Read every value below as a machine-learned estimate of what the stated method would give, not as a calculation or measurement. Some random noise has been added.

Estimated HSE predicts the interstitial detachment energy (cost of moving the added interstitial far from the cluster, all species neutral) for an interstitial Zr atom added to a monovacancy with three Se substituted in its first shell in diamond-cubic germanium to be about 2.6 eV.
In the estimated r²SCAN description of ruthenium aluminide (110) deposited over 3.5 atoms/nm² of N on hafnium oxide (210) (polar orthorhombic hafnia structure) (remark: not checked against measurements), the work of separation (relaxed, with the impurity staying on whichever surface gives the lower energy) is about 1.21 J/m^2.
In the estimated HSE description of the Au-Ge pair (AuSi–GeSi) in Si-I, the binding energy Eb (neutral defects, energy cost of separating the pair) is 0.1 eV.
The entry for the cobalt–nickel complex (Coᵢ–Ni_Si) in silicon-I records the estimated HSE pair binding energy (positive if bound) for neutral pair from neutral constituents as about 1.7 eV.
The estimated r²SCAN data give the work of separation (relaxed separated slabs minus the joined interface, per unit area, with the impurity on its preferred side) for tin(100) on zinc oxide (10-10) (wurtzite structure) with Mn at an areal density of 11.1 nm^-2 trapped beneath the film (remark: not checked against measurements) as about 1.03 J/m^2.
We report the estimated HSE pairing energy for neutral pair from neutral constituents (> 0 is attractive) for a nearest-neighbor Pt<sub>i</sub>–Pd<sub>i</sub> pair in germanium as about 1.38 eV.
Within the estimated r²SCAN approximation, the segregation energy (best interface site versus semiconductor bulk, negative values favour pile-up) for zirconium monogermanide (FeB type) on germanium(111) with N at a site normally held by Ge at the interface (remark: an idealized interface) takes the value -3.35 eV.
